Estimates, from a fitted model

# ML-estimated Debye characteristic temperature [K]; ML-estimated fusion temperature [K]; ML-estimated hardness [GPa]; ML-estimated formation enthalpy [eV/at.]; ML-estimated thermal conductivity [W/(m K)]
Fe2CoH12O6F6: 410 570 2.2 -1.51 1.90
NbRuP: 450 2200 9 -0.87 10.1
Lu0.39Sc0.61MnSi: 410 1700 7.9 -0.66 3.93
Bi3Se3O2: 170 1000 1.3 -0.72 0.98
HfPt2: 240 2400 4.1 -1.07 16.0
TaSiNi2: 290 1800 7.7 -0.54 9.6
Ta0.9Ru1.1: 300 2200 6.8 -0.30 10.4
NaMgP: 430 1400 3.2 -0.77 4.54
SrAgN: 270 1300 3.0 -0.40 2.66
Ti3Ni5: 370 1500 7.6 -0.40 10.8
CeSn2: 210 1500 2.0 -0.68 10.6
orthorhombic SrAg2SnS4 (I222, no. 23): 190 1200 1.6 -0.86 0.63
AlHfTiC: 510 2300 5.5 -0.76 35.1
FeTe0.86Se0.14: 200 1200 1.9 -0.17 2.35
CrNi2Pd: 390 1500 2.3 -0.03 33.0
GeCd12: 170 560 1.2 0.01 35.3
hexagonal LaAsPt (P6_3/mmc, no. 194): 240 1900 3.7 -1.35 2.03
CuSiTe3: 180 880 1.9 -0.19 1.42
Sr2Os2O7 (Fd-3m): 420 1800 10 -2.01 3.66
Nb0.88Mo0.12: 270 2500 1.7 -0.05 42.4
rhombohedral NiGa3 (R-3m, no. 166): 350 790 4.9 -0.30 36.1
Hf2B: 350 2400 12 -0.56 28.6
TiNi2Si (Fm-3m): 370 1800 6.6 -0.66 10.9
RbTe2: 130 800 0.9 -0.64 0.65
tetragonal GdSn7Pt2 (I4/mmm, no. 139): 210 1200 3.0 -0.54 14.4
Mg3Si3Pd2: 400 1400 6.6 -0.51 26.0
PrGaAl4: 390 1300 4.4 -0.41 24.5
CeFeSb3: 240 1400 3.3 -0.59 1.37
CaNdCoO4: 460 2000 7.8 -2.79 3.13
Pd0.6Rh0.4: 370 1800 0.9 0.03 81
Sn5Se2: 180 700 1.3 -0.26 9.3
monoclinic CoPH6CNO5 (P2_1/c, no. 14): 430 650 2.6 -1.17 1.79